At the ML-r2SCAN+rVV10 level, melt-quenched amorphous In₁₃Sb₂₁Se₅₀S₁₆ (at.%) (remark: a learned potential made the glass) shows a formation energy per atom of -0.28 eV per atom. According to ML-r2SCAN+rVV10, amorphous Si8Te49S43 (remark: a learned potential made the glass) has a formation energy per atom of -0.06 eV per atom. According to ML-DFT-r2SCAN, melt-quenched amorphous Ti₄₉N₅₁ (at.%) (remark: a learned potential made the glass) has a formation energy per atom of -1.54 eV per atom. At the ML-r2SCAN+rVV10 level, melt-quenched amorphous TiO₂–HfO₂–GeO₂–Al₂O₃ (36.1 mol% TiO₂, 33.9 mol% HfO₂, 20.8 mol% GeO₂, 9.3 mol% Al₂O₃) (remark: a learned potential made the glass) shows a formation energy per atom of -3.11 eV per atom. At the ML-r2SCAN+rVV10 level, amorphous Ge55Co33Nb12 oxide (remark: a learned potential made the glass) shows a formation energy per atom of -1.92 eV per atom. According to ML-r2SCAN+rVV10, melt-quenched amorphous Si₀.₆₉Al₀.₂₁Ba₀.₁O₁.₃₃N₀.₃₁ (remark: a learned potential made the glass) has a formation energy per atom of -2.67 eV per atom. According to ML-r2SCAN+rVV10, amorphous Y44Ti39Ta17 oxide (remark: a learned potential made the glass) has a formation energy per atom of -3.54 eV per atom. According to ML-r2SCAN+rVV10, melt-quenched amorphous La₂O₃–Nb₂O₅–SiO₂ (56 mol% La₂O₃, 16.4 mol% Nb₂O₅, 27.6 mol% SiO₂) (remark: a learned potential made the glass) has a formation energy per atom of -3.50 eV per atom. At the ML-r2SCAN+rVV10 level, melt-quenched amorphous GeO₂–ZrO₂ (53 mol% GeO₂, 47 mol% ZrO₂) (remark: a learned potential made the glass) shows a formation energy per atom of -2.62 eV per atom. According to ML-r2SCAN+rVV10, melt-quenched amorphous Sb₂₁Te₃₈Se₄₁ (at.%) (remark: a learned potential made the glass) has a formation energy per atom of -0.02 eV per atom. At the ML-r2SCAN+rVV10 level, amorphous Sn47S37Zn12Hf4 oxide (remark: a learned potential made the glass) shows a formation energy per atom of -1.84 eV per atom. At the ML-r2SCAN+rVV10 level, amorphous Ge64Ti36 oxide (remark: a learned potential made the glass) shows a formation energy per atom of -2.27 eV per atom. According to ML-r2SCAN+rVV10, melt-quenched amorphous Ta₂O₅–WO₃–GeO₂ (42.9 mol% Ta₂O₅, 28.6 mol% WO₃, 28.6 mol% GeO₂) (remark: a learned potential made the glass) has a formation energy per atom of -2.61 eV per atom. At the ML-DFT-r2SCAN level, melt-quenched amorphous Ta₆₇Ga₂₈N₅ (at.%) (remark: a learned potential made the glass) shows a formation energy per atom of -0.09 eV per atom. According to ML-r2SCAN+rVV10, melt-quenched amorphous Ge₃₃Sb₂₆Te₄₁ (at.%) (remark: a learned potential made the glass) has a formation energy per atom of 0.08 eV per atom. According to ML-r2SCAN+rVV10, melt-quenched amorphous Ag₅₉Nb₁₇Se₂₄ (at.%) (remark: a learned potential made the glass) has a formation energy per atom of -0.04 eV per atom. According to ML-r2SCAN+rVV10, a-Hf21.8Si8.9Y6.3O48N15.1 (remark: a learned potential made the glass) has a formation energy per atom of -3.06 eV per atom. According to ML-r2SCAN+rVV10, melt-quenched amorphous Ge₂₀Sb₂₁Te₅₉ (at.%) (remark: a learned potential made the glass) has a formation energy per atom of 0.03 eV per atom. According to ML-r2SCAN+rVV10, melt-quenched amorphous SiO₂–Al₂O₃–WO₃ (64.9 mol% SiO₂, 29.9 mol% Al₂O₃, 5.2 mol% WO₃) (remark: a learned potential made the glass) has a formation energy per atom of -3.00 eV per atom. According to ML-r2SCAN+rVV10, amorphous Sn46Hf27W27 oxide (remark: a learned potential made the glass) has a formation energy per atom of -2.37 eV per atom. At the ML-r2SCAN+rVV10 level, melt-quenched amorphous Hf₀.₅₈Sr₀.₂₆Sc₀.₁₆O₀.₆₆N₀.₆₆ (remark: a learned potential made the glass) shows a formation energy per atom of -2.59 eV per atom. At the ML-r2SCAN+rVV10 level, amorphous Si68P16Nb16 oxide (remark: a learned potential made the glass) shows a formation energy per atom of -2.82 eV per atom. At the ML-r2SCAN+rVV10 level, melt-quenched amorphous B₂₃H₆Si₇₁ (ρ = 2.205 g/cm³) (remark: a learned potential made the glass) shows a formation energy per atom of 0.30 eV per atom. According to ML-r2SCAN+rVV10, melt-quenched amorphous Si₂₅Te₆₆Se₉ (at.%) (remark: a learned potential made the glass) has a formation energy per atom of -0.01 eV per atom. According to ML-r2SCAN+rVV10, melt-quenched amorphous B₄₆N₅₄ (at.%, ρ = 2.847 g/cm³) (remark: a learned potential made the glass) has a formation energy per atom of -1.01 eV per atom. According to ML-r2SCAN+rVV10, amorphous Al39Si30B18Ba13 oxide (remark: a learned potential made the glass) has a formation energy per atom of -3.05 eV per atom. At the ML-r2SCAN+rVV10 level, melt-quenched amorphous HfO₂–Al₂O₃–La₂O₃–SiO₂ (65.8 mol% HfO₂, 16.1 mol% Al₂O₃, 8.1 mol% La₂O₃, 9.9 mol% SiO₂) (remark: a learned potential made the glass) shows a formation energy per atom of -3.57 eV per atom. According to ML-r2SCAN+rVV10, melt-quenched amorphous B₆₂H₁₄N₁₂Si₁₂ (ρ = 2.877 g/cm³) (remark: a learned potential made the glass) has a formation energy per atom of 0.06 eV per atom. At the ML-r2SCAN+rVV10 level, amorphous Zn71Ti29 oxide (remark: a learned potential made the glass) shows a formation energy per atom of -2.21 eV per atom. According to ML-r2SCAN+rVV10, melt-quenched amorphous ZnO–SnO₂–Al₂O₃–SiO₂ (58.2 mol% ZnO, 25.3 mol% SnO₂, 9.9 mol% Al₂O₃, 6.6 mol% SiO₂) (remark: a learned potential made the glass) has a formation energy per atom of -2.03 eV per atom. According to ML-r2SCAN+rVV10, amorphous Zr74Hf26 oxynitride with 41% N (remark: a learned potential made the glass) has a formation energy per atom of -2.82 eV per atom. According to ML-r2SCAN+rVV10, amorphous In77Ga20Zn3 oxide (remark: a learned potential made the glass) has a formation energy per atom of -1.81 eV per atom.